Estimates, from a fitted model

Columns: ML-estimated tensile modulus [GPa]; ML-estimated room-temperature thermal conductivity [W m⁻¹ K⁻¹]
InC2H9N2, 16.4 1.89
Ti0.74W0.26C, 512 28.2
YbTi2Ge2, 135 5.5
Al2Pd, 115 100
Gd2W2C3, 214 10.7
Ta0.86V0.14C, 515 25.4
Ti0.65Ta0.0935P0.0165V0.24Al, 191 11.4
Ag2Se0.87S0.13 (P212121), 34.8 0.263
AlSnBi4AsSe7, 48.6 0.485
Nd3PbO, 88 10.9
RbMgHCO4, 61 1.49
V3Mn, 171 28.4
GaV3N, 221 8.0
Ni3Pb, 145 23.0
Cr0.62Ru0.38, 251 14.6
Rb6CaAgAs3, 21.6 0.58
H0.06Ta0.94C, 519 47.0
orthorhombic Sr2Sb2Se7 (Imma, No. 74), 38.7 0.65
ErGa12, 86 24.6
GaN0.91As0.09, 254 35.4
Co2Ba3Cu9P7, 116 13.4
cubic Ta0.33Zr0.67Pt2 (Fd-3m, No. 227), 227 12.0
Ti6V4F7N3, 196 4.49
Nb0.95V0.05C, 476 45.3